Output of a DFT surrogate for real and hypothetical materials

With ML-HSE06+SOC, we obtain for the In0.5Al0.4375Ga0.0625As0.875Sb0.125/InAlSb (25% In) heterojunction, (001) orientation, at the in-plane lattice constant of InAs (remark: this method failed a lab check) a valence-band edge of In0.5Al0.4375Ga0.0625As0.875Sb0.125 above that of In0.25Al0.75Sb of -0.4 eV.